Surrogate-model predictions

## α-Al2O3 in R-3c, Li on Al's site next to interstitial O
surrogate HSE results
remark: shallow levels aren't counted
transition level above valence band (-1/-2): 2.45 eV